Surrogate-model predictions

At the ML-r2SCAN+rVV10 level, the Ni$_3$Si(111)/Fe(110) interface shows an interfacial work of separation of 4.5 J/m².
At the ML-r2SCAN+rVV10 level, Pm-3m HfIr3(100) on Pca21 PtGeSe(010) (remark: this method failed a lab check: work of separation) shows an interfacial work of separation of 2.7 J/m².
At the ML-r2SCAN+rVV10 level, the ZnAl$_2$S$_4$(100)/NaI(100) interface shows an interfacial work of separation of 0.2 J/m².
At the ML-r2SCAN+rVV10 level, the cubic TaN(100)/ThRh$_3$(100) interface shows an interfacial work of separation of 4.1 J/m².
According to ML-r2SCAN+rVV10, the HoTl(100)/TiO$_2$(100) [P4$_2$/mnm] interface (remark: this method failed a lab check: work of separation) has an interfacial work of separation of 2.6 J/m².
According to ML-r2SCAN+rVV10, the NdMg$_2$(110)/tetragonal GeO$_2$(110) interface (remark: this method failed a lab check: work of separation) has an interfacial work of separation of 2.7 J/m².
At the ML-r2SCAN+rVV10 level, the YGa$_2$(0001)/Rb$_2$PbCl$_6$(110) interface (remark: this method failed a lab check: work of separation) shows an interfacial work of separation of 3.3 J/m².
At the ML-r2SCAN+rVV10 level, Fm-3m Rb2S(111) on P213 RuGe(110) shows an interfacial work of separation of 0.6 J/m².
At the ML-r2SCAN+rVV10 level, the Ti$_5$Si$_4$(100)/PtTe$_2$(0001) interface shows an interfacial work of separation of 1.8 J/m².
According to ML-r2SCAN+rVV10, the Ti$_2$GaC(10$\bar{1}$0)/Si(110) interface (remark: this method failed a lab check: work of separation) has an interfacial work of separation of 1.8 J/m².
At the ML-r2SCAN+rVV10 level, the FeRh(110)/TaMoN(001) interface shows an interfacial work of separation of 2.2 J/m².
According to ML-r2SCAN+rVV10, the RuO$_2$(100)/ZrCoBi(110) interface (remark: this method failed a lab check: work of separation) has an interfacial work of separation of 3.3 J/m².
At the ML-r2SCAN+rVV10 level, the TmIn$_3$(110)/MgCl$_2$(0001) interface (remark: this method failed a lab check: work of separation) shows an interfacial work of separation of 0.3 J/m².
At the ML-r2SCAN+rVV10 level, the Ni$_3$Si(110)/GaF$_3$(01$\bar{1}$2) interface (remark: this method failed a lab check: work of separation) shows an interfacial work of separation of 1 J/m².
At the ML-r2SCAN+rVV10 level, the CuInSe$_2$(101)/orthorhombic BaTiO$_3$(100) interface shows an interfacial work of separation of 0.5 J/m².
At the ML-r2SCAN+rVV10 level, the NbGa$_3$(101)/Ta$_2$N(11$\bar{2}$$\bar{1}$) interface shows an interfacial work of separation of 3.6 J/m².
At the ML-r2SCAN+rVV10 level, the MnPd(001)/BaS(100) interface (remark: this method failed a lab check: work of separation) shows an interfacial work of separation of 1 J/m².
At the ML-r2SCAN+rVV10 level, Zn(0001)/V-terminated 211 MAX-structured V$_2$AlC(0001) (remark: this method has passed no lab check, and failed one on pairs that react) shows an interfacial work of separation of 3.3 J/m².
According to ML-r2SCAN+rVV10, the Bi$_2$O$_2$Se(101)/TiO$_2$(110) [P4$_2$/mnm] interface has an interfacial work of separation of 0.5 J/m².
According to ML-r2SCAN+rVV10, the LaRu$_2$(111)/Co$_2$MnAl(111) interface has an interfacial work of separation of 3.5 J/m².
According to ML-r2SCAN+rVV10, the V$_2$AlC(0001)/TiTc(110) interface has an interfacial work of separation of 5.7 J/m².
At the ML-r2SCAN+rVV10 level, the CoAl(111)/MgTe$_2$O$_5$(010) interface (remark: this method failed a lab check: work of separation) shows an interfacial work of separation of 1.6 J/m².
At the ML-r2SCAN+rVV10 level, the Y$_5$Si$_3$(0001)/AlSb(111)A interface (remark: this method failed a lab check: work of separation) shows an interfacial work of separation of 2.2 J/m².
At the ML-r2SCAN+rVV10 level, the V$_8$N(100)/B$_6$P(10$\bar{1}$1) interface (remark: this method failed a lab check: work of separation) shows an interfacial work of separation of 5 J/m².
At the ML-r2SCAN+rVV10 level, the YAg(110)/V(100) interface shows an interfacial work of separation of 2.8 J/m².
According to ML-r2SCAN+rVV10, Ni(111)/rhombohedral trifluoride-structured AlF$_3$(01$\bar{1}$2) (remark: this method failed a lab check: a work of adhesion's change between two substrates) has an interfacial work of separation of 0.4 J/m².
At the ML-r2SCAN+rVV10 level, R3m NiS(11-20) on P42/mnm MoO2(101) shows an interfacial work of separation of 1.1 J/m².
According to ML-r2SCAN+rVV10, the Ba$_2$PbO$_4$(001)/Ba$_3$TiS$_5$(001) interface has an interfacial work of separation of 0.7 J/m².
At the ML-r2SCAN+rVV10 level, Pm-3n W(100) on P63/mmc Zr(10-10) shows an interfacial work of separation of 5.2 J/m².
At the ML-r2SCAN+rVV10 level, the YGe(111)/BAs(110) interface (remark: this method failed a lab check: work of separation) shows an interfacial work of separation of 2.1 J/m².
According to ML-r2SCAN+rVV10, the AlB2-type YSi$_2$(10$\bar{1}$0)/NaHoS$_2$(0001) interface (remark: this method failed a lab check: work of separation) has an interfacial work of separation of 0.3 J/m².
At the ML-r2SCAN+rVV10 level, the rhombohedral Ga$_2$O$_3$(0001)/Rb$_2$P$_3$(001) interface shows an interfacial work of separation of 0.7 J/m².